Crystal & Space group & Case & Functional & Remark & Result \\
\hline
Ag2TiO3 & Cmcm & Ag and Ti on each other's sites, charge: 0 & ML-r²SCAN+rVV10 & - & energy cost of swapping two nearby atoms 2.48 eV \\
LuV/zirconia interface, interfacial oxygen 4.5 nm⁻² & - & - & ML-r2SCAN meta-GGA & a learned potential made the glass; this method failed a lab check & effective work function 3.46 eV \\